# Properties predicted by machine learning for materials that may not exist (not calculations)

La2RhSe (space group R-3m), Rh migration by the interstitial mechanism, path: the easiest; ML-r2SCAN on a learned potential's paths; diffusion energy barrier 0.64 eV
orthorhombic Rb₂Se₃(110) covered by bcc Na(100); ML-r2SCAN+rVV10 with HSE06 band edges (remark: this method failed a lab check); electron injection barrier 0.26 eV
NiCe₂Ge₃ (space group No. 191), cerium–nickel anti-site defect pair, charge: 0; ML-r2SCAN meta-GGA; ΔE for site exchange of a nearby atom pair 4.08 eV
CaTa on an a-ZrO₂ substrate; ML-r2SCAN meta-GGA (remark: a learned potential made the glass; this method failed a lab check); effective work function (EWF) 3.54 eV
amorphous SiO2/HfO2 with an oxide layer of Na; ML-r2SCAN meta-GGA (remark: a learned potential made the glass; this method failed a lab check; the HfO2 is largely crystalline); gate threshold voltage shift -1.634 V
CdTlF₄ (space group No. 14); ML-r2SCAN+U and HSE06; total (electronic + ionic) dielectric constant 10.7
In0.5Ga0.5As/Al0.6875Ga0.3125As0.4375P0.5625 on In0.125Ga0.875As(001); ML-HSE06+SOC (remark: this method failed a lab check); valence band offset ΔEv (positive if lower in Al₀.₆₈₇₅Ga₀.₃₁₂₅As₀.₄₃₇₅P₀.₅₆₂₅) 0.63 eV
a-Si₀.₇Ga₀.₃O₁.₈₅/In₂AsP insulator-semiconductor interface; ML-r2SCAN with hybrid band edges (remark: a learned potential made the glass; this method failed a lab check); conduction band offset ΔEc (positive if lower in In₂AsP) 3.41 eV
Sc₂SiAs₃ (space group No. 115), (001) slab; ML-r2SCAN meta-GGA; E_surf 0.71 J m⁻²
Nb2O5 (space group C2/c), F on O's site, in the growth that favours it most; ML-r2SCAN with HSE06 band edges (remark: further charges may be stable); defect formation enthalpy with the Fermi energy at midgap -1.16 eV
a-SiO₂/(Sr,Ce)Ox/a-HfO₂ (Sr:Ce = 75:25 in the interlayer); ML-r2SCAN meta-GGA (remark: a learned potential made the glass; this method failed a lab check; the HfO2 is largely crystalline); gate threshold voltage shift -0.912 V
Sc₄SiSnS₁₀ (space group No. 55); ML-r2SCAN+rVV10; shear modulus G 28.7 GPa